Predictions of a model fitted to DFT for possibly hypothetical materials.

When the junction between In₀.₁₂₅Al₀.₆₈₇₅Ga₀.₁₈₇₅As and ZnS (substrate: Zn₀.₁₂₅Mg₀.₈₇₅Se(110)) is calculated with ML-HSE06 + spin-orbit coupling (remark: this method failed a lab check), the electron barrier from the first layer into the second is -0.47 eV.

When I4/mcm Zr2Ni(101) on I-4 Cu2ZnSnSe4(100) is calculated with ML-r2SCAN+rVV10 (remark: this method failed a lab check), the work of separation is 2.94 J/m².